formula & space group & functional & result \\
\hline
Al6In2Ni4Ir & I4/mmm & ML-r2SCAN & unscreened plasma frequency 5.0 eV \\
Rb4NaYb3F12 & Im-3m & ML-r2SCAN & unscreened plasma frequency 0.6 eV \\
Nb5Ru6Pd & Immm & ML-r2SCAN & unscreened plasma frequency 2.8 eV \\
Zr-Cu-Zn compound Zr$_{2}$Cu$_{3}$Zn$_{4}$ & Fmmm, No. 69 & ML-r2SCAN & unscreened plasma frequency 3.7 eV \\
HgAl4SnSe8 & R3m & ML-r²SCAN+rVV10 & unscreened plasma frequency 1.4 eV \\
NdGe6B3C4 & P-3m1 & ML-r2SCAN & unscreened plasma frequency 2.1 eV \\
Fe-Mg compound Fe$_{4}$Mg$_{13}$ & C2/m, No. 12 & ML-r2SCAN & unscreened plasma frequency 3.1 eV \\
Ta-Mn-Ir compound Ta$_{2}$Mn$_{3}$Ir & R-3m, No. 166 & ML-r2SCAN & unscreened plasma frequency 2.2 eV \\
Y-Au-In compound Y$_{2}$Au$_{3}$In$_{5}$ & Cmc2$_{1}$, No. 36 & ML-r2SCAN & unscreened plasma frequency 3.3 eV \\
europium cobalt carbide EuCo$_{2}$C$_{2}$ & I4/mmm, No. 139 & ML-r2SCAN & Drude plasma frequency calculated with r2SCAN 3.1 eV \\
Pt-In compound Pt$_{8}$In & I4/mmm, No. 139 & ML-r2SCAN & unscreened plasma frequency 6.0 eV \\
LaSc$_{2}$Ti$_{4}$Te$_{4}$S$_{6}$ & Cmcm, No. 63 & ML-r2SCAN & unscreened plasma frequency 1.3 eV \\
Al-Co-Cu-Ir compound Al$_{4}$Co$_{10}$Cu$_{2}$Ir & Amm2, No. 38 & ML-r2SCAN & unscreened plasma frequency 4.1 eV \\
americium tin telluride Am$_{5}$SnTe$_{4}$ & I4/m, No. 87 & ML-r2SCAN & Drude plasma frequency calculated with r2SCAN 1.9 eV \\
ZrSc$_{2}$Ni$_{2}$Sn$_{2}$P$_{4}$ & P2$_{1}$, No. 4 & ML-r2SCAN & unscreened plasma frequency 2.5 eV \\
lead tantalum sulfide PbTa$_{2}$S$_{7}$ & C2/m, No. 12 & ML-r²SCAN+rVV10 & unscreened plasma frequency 0.9 eV \\